# Approximate values from a learned model (not calculations)

At the ML-r²SCAN level, Y₄Nb₁₃In₅Pd₂Ru₂ in Imm2 shows a hydrostatic bulk modulus of 131 GPa. According to ML-r²SCAN+rVV10, C10H18Cl2O8Cd in P21/c has a hydrostatic bulk modulus of 17 GPa.